Estimates for ideal, clean interfaces

When Cu<sub>2</sub>ZnGeTe<sub>4</sub>(001) (I-4)/PrOI(001) (P4/nmm) is calculated with surrogate r2SCAN+rVV10, the work of separation is 0.26 J/m².
When Co<sub>3</sub>O<sub>4</sub>(100) (Fd-3m)/CoAsS(010) (Pca2<sub>1</sub>) is calculated with surrogate r2SCAN+rVV10, the work of separation is 2.17 J/m².
When Na<sub>2</sub>S<sub>5</sub>(110) (Pnma)/BP(110) (F-43m) is calculated with surrogate r2SCAN+rVV10, the work of separation is 0.34 J/m².
When Cmcm Sr3Sn2O7(100) on P4/nmm PrSF(001) is calculated with surrogate r2SCAN+rVV10, the work of separation is 0.94 J/m².
When K<sub>2</sub>Pt(111) (Fm-3m)/LaGaO<sub>3</sub>(110) (Pnma) is calculated with surrogate r2SCAN+rVV10, the work of separation is 1.06 J/m².
When Ba(110) on TaN-ended TaN(11−21) (ε-TaN structure) is calculated with surrogate r2SCAN+rVV10 (remark: this method has passed no lab check, and failed one on pairs that react), the work of separation is 1.98 J/m².
We ran surrogate r2SCAN+rVV10 on Pb(111) on top of HfN(110) (remark: this method has passed no lab check, and failed one on pairs that react) and found that its work of separation is 1.99 J/m².
We ran surrogate r2SCAN+rVV10 on InSb(100) (F-43m)/FeF<sub>2</sub>(110) (P4<sub>2</sub>/mnm) and found that its work of separation is 0.61 J/m².
When HfW<sub>2</sub>(100) (Fd-3m)/LaCu<sub>2</sub>(10-11) (P6/mmm) is calculated with surrogate r2SCAN+rVV10, the work of separation is 3.34 J/m².
We ran surrogate r2SCAN+rVV10 on Y<sub>2</sub>Ge<sub>2</sub>O<sub>7</sub>(001) (P4<sub>3</sub>2<sub>1</sub>2)/TmN(100) (Fm-3m) and found that its work of separation is 1.23 J/m².
We ran surrogate r2SCAN+rVV10 on FeNi<sub>3</sub>(100) (Pm-3m)/Ni<sub>5</sub>Ge<sub>3</sub>(110) (C2) and found that its work of separation is 3.61 J/m².
When Amm2 BaTiO3(100) on P-31m BaSb2O6(11-20) is calculated with surrogate r2SCAN+rVV10, the work of separation is 1.1 J/m².
We ran surrogate r2SCAN+rVV10 on LuMg(110) (Pm-3m)/MgO(100) (Fm-3m) (remark: this method failed a lab check: work of separation) and found that its work of separation is 0.97 J/m².
When P4/mbm Mo3B2(100) on Fm-3m Ca(110) is calculated with surrogate r2SCAN+rVV10, the work of separation is 2.35 J/m².
When Ag(111) on top of B-terminated YB<sub>2</sub>(0001) is calculated with surrogate r2SCAN+rVV10 (remark: this method has passed no lab check, and failed one on pairs that react), the work of separation is 3.05 J/m².
When Y<sub>3</sub>Ge<sub>5</sub>(010) (Fdd2)/CuBS<sub>2</sub>(101) (I-42d) is calculated with surrogate r2SCAN+rVV10 (remark: this method failed a lab check: work of separation), the work of separation is 1.45 J/m².
We ran surrogate r2SCAN+rVV10 on Ni<sub>2</sub>Si(101) (Pnma)/In(001) (I4/mmm) and found that its work of separation is 2.25 J/m².
When Pnma Ru2Si(001) on I41md NbAs(101) is calculated with surrogate r2SCAN+rVV10, the work of separation is 3.76 J/m².
When Au(001) on Co-ended CoSi(111) (FeSi structure) is calculated with surrogate r2SCAN+rVV10 (remark: this method has passed no lab check, and failed one on pairs that react), the work of separation is 2.63 J/m².
When BaPbO<sub>3</sub>(001) (Imma)/Rb<sub>2</sub>Te(110) (Fm-3m) is calculated with surrogate r2SCAN+rVV10, the work of separation is 1.09 J/m².
We ran surrogate r2SCAN+rVV10 on Pd(001) on Ti-ended Ti2AlC(0001) (211 MAX structure) (remark: this method has passed no lab check, and failed one on pairs that react) and found that its work of separation is 5.84 J/m².
We ran surrogate r2SCAN+rVV10 on TiAlN<sub>2</sub>(110) (P4/mmm) [rock salt (100)]/BaSnO<sub>3</sub>(110) (Pm-3m) (remark: this method failed a lab check: work of separation) and found that its work of separation is 2.56 J/m².
We ran surrogate r2SCAN+rVV10 on LaZn(100) (Pm-3m)/MnPS<sub>3</sub>(001) (C2/m) (remark: this method failed a lab check: work of separation) and found that its work of separation is 2.06 J/m².
We ran surrogate r2SCAN+rVV10 on Na(100) (Im-3m)/ScAl<sub>3</sub>(100) (Pm-3m) and found that its work of separation is 1.01 J/m².
When TiRu(111) (Pm-3m)/Ni<sub>3</sub>P(110) (I-4) is calculated with surrogate r2SCAN+rVV10, the work of separation is 3.89 J/m².
We ran surrogate r2SCAN+rVV10 on SiO<sub>2</sub>(01-11) (P3<sub>2</sub>21)/Rb<sub>2</sub>O(110) (Fm-3m) and found that its work of separation is 2.58 J/m².
When SrTl(100) (Pm-3m)/Hf<sub>5</sub>Si<sub>3</sub>(0001) (P6<sub>3</sub>/mcm) is calculated with surrogate r2SCAN+rVV10, the work of separation is 2.41 J/m².
We ran surrogate r2SCAN+rVV10 on Cu<sub>3</sub>Sn(021) (Pmmn)/PaAs<sub>2</sub>(001) (P4/nmm) and found that its work of separation is 1.42 J/m².
We ran surrogate r2SCAN+rVV10 on Pm-3m LaPd3(111) on P6322 Ni3N(0001) and found that its work of separation is 3.3 J/m².
We ran surrogate r2SCAN+rVV10 on ZrO<sub>2</sub>(111) (Fm-3m)/PbF<sub>4</sub>(001) (I4/mmm) and found that its work of separation is 0.66 J/m².
When TaN(10-10) (P-6m2)/YSi<sub>2</sub>(11-20) (P6/mmm) is calculated with surrogate r2SCAN+rVV10, the work of separation is 1.47 J/m².
When P3121 BeF2(10-11) on P42/mnm SnO2(110) is calculated with surrogate r2SCAN+rVV10, the work of separation is 1.33 J/m².